Output of a DFT surrogate for materials that may not exist

Compound	Method	Interfacial energy per unit area (γ_int) [J/m2]
Cr on BeTe(001)	ML-DFT-r2SCAN	2.15
N-terminated diamond(111) contacted by Ni₂Ge	ML-DFT-r2SCAN	4.69